Estimates for ideal, clean interfaces

When P-31m Ta2N(0001) on P-62m TaN(10-10) is calculated with estimated r²SCAN+rVV10, the work of interfacial separation is 6.21 J m-2.

When NbB (111) (Cmcm) grown on Cr3C2 (001) (Pnma) is calculated with estimated r²SCAN+rVV10, the work of interfacial separation is 4.85 J m-2.

When BiOBr (001) (P4/nmm) grown on Ge (110) (Fd-3m) is calculated with estimated r²SCAN+rVV10, the work of interfacial separation is 0.28 J m-2.

When Bi4Se3 (0001) (R-3m) grown on AuZn (111) (Pm-3m) is calculated with estimated r²SCAN+rVV10, the work of interfacial separation is 0.98 J m-2.

We ran estimated r²SCAN+rVV10 on Pt (001) on a MgTiO3 (0001) (ilmenite structure) substrate (remark: this method failed a lab check: a work of adhesion's change between two substrates) and found that its work of separation (WoS) is 1.05 J m-2.

We ran estimated r²SCAN+rVV10 on LiGa (100) (Fd-3m) grown on GeO2 (100) (P4_2/mnm) (remark: this method failed a lab check: work of separation) and found that its work of interfacial separation is 1.21 J m-2.

When NiSi (001) (Pnma) grown on PtAl (110) (P2_13) is calculated with estimated r²SCAN+rVV10, the work of interfacial separation is 3.32 J m-2.

We ran estimated r²SCAN+rVV10 on RhSi (100) (P2_13) grown on BaTiO3 (100) (P4mm) (remark: this method failed a lab check: work of separation) and found that its work of interfacial separation is 1.56 J m-2.

We ran estimated r²SCAN+rVV10 on Pmmn Cu3Sn(001) on P63/mmc Mo2GaC(0001) and found that its work of interfacial separation is 3.66 J m-2.

We ran estimated r²SCAN+rVV10 on BaTiO3 (110) (P4mm) grown on BN (110) (F-43m) and found that its work of interfacial separation is 1.53 J m-2.

When Bi2Al4O9 (100) (Pbam) grown on LaInO3 (100) (Pnma) is calculated with estimated r²SCAN+rVV10, the work of interfacial separation is 0.61 J m-2.

We ran estimated r²SCAN+rVV10 on ThN (100) (Fm-3m) grown on MoN (10-10) (P6_3mc) and found that its work of interfacial separation is 3.05 J m-2.

We ran estimated r²SCAN+rVV10 on AlTaO4 (010) (Pbcn) grown on TlAgTe (001) (Pnma) and found that its work of interfacial separation is 0.67 J m-2.

When Cu6Sn5 (110) (C2/c) grown on VB (010) (Cmcm) is calculated with estimated r²SCAN+rVV10, the work of interfacial separation is 3.59 J m-2.

We ran estimated r²SCAN+rVV10 on Pmmn CuTe(001) on P63mc AlN(10-10) (remark: this method failed a lab check: work of separation) and found that its work of interfacial separation is 0.39 J m-2.

When W (100) (Im-3m) grown on CaMg2Sb2 (0001) (P-3m1) is calculated with estimated r²SCAN+rVV10 (remark: this method failed a lab check: work of separation), the work of interfacial separation is 2.43 J m-2.

We ran estimated r²SCAN+rVV10 on NdZn (100) (Pm-3m) grown on Ca2Nb2O7 (110) (Fd-3m) (remark: this method failed a lab check: work of separation) and found that its work of interfacial separation is 1.7 J m-2.

We ran estimated r²SCAN+rVV10 on P6422 TaSi2(10-10) on I4/mmm NbGa3(101) and found that its work of interfacial separation is 3.19 J m-2.

When Na2Se (111) (Fm-3m) grown on CuI (10-10) (P6_3mc) is calculated with estimated r²SCAN+rVV10, the work of interfacial separation is 0.37 J m-2.

We ran estimated r²SCAN+rVV10 on Fm-3m LaSe(100) on Fd-3m YNi2(111) and found that its work of interfacial separation is 1.76 J m-2.

We ran estimated r²SCAN+rVV10 on Bi2TeO6 (110) (Cmce) grown on B6O (10-11) (R-3m) and found that its work of interfacial separation is 3.66 J m-2.

When ThP (100) (Fm-3m) grown on MgAg (100) (Pm-3m) is calculated with estimated r²SCAN+rVV10, the work of interfacial separation is 1.45 J m-2.

We ran estimated r²SCAN+rVV10 on NiAl (110) (Pm-3m) grown on Pt3Si (10-1) (C2/m) and found that its work of interfacial separation is 3.29 J m-2.

We ran estimated r²SCAN+rVV10 on ScB2 (10-11) (P6/mmm) grown on TiC (100) (Fm-3m) and found that its work of interfacial separation is 2.89 J m-2.